1. ZrSTiAl (space group F-43m): ML-r²SCAN fraction of incident sunlight absorbed by an opaque specimen 45 %
2. Cr2ZrSbO8 (space group Cmmm): ML-r2SCAN+U fraction of incident sunlight absorbed by an opaque specimen 83 %